| formula | functional | remark | E_form [eV/atom] |
|---|---|---|---|
| amorphous Ge0.67Si0.15Ti0.09Hf0.09O2 | ML-r2SCAN+rVV10 | a learned potential made the glass | -2.20 |
| amorphous Hf45Al28Y27 oxide | ML-r2SCAN+rVV10 | a learned potential made the glass | -3.65 |